ZnAlBS₄ (I-4) | ML-r2SCAN+rVV10 | static k value 7.8
Ni₃GeS₅ (P2₁2₁2₁) | ML-r2SCAN and r2SCAN+rVV10 | static k value 14.7